Crystal & Symmetry & Method & Rigidity modulus [GPa] \\
\hline
Sc6GeS5 & P6322 & ML-r2SCAN & 63 \\
monoclinic CuMgGe3N5 & Cc, #9 & ML-r2SCAN & 84 \\
trigonal CaMgBiAt & P-3m1, #164 & ML-r2SCAN+rVV10 & 13.6 \\
tetragonal Y2NiIn3Mn4 & P-4m2, #115 & ML-r2SCAN & 31.3 \\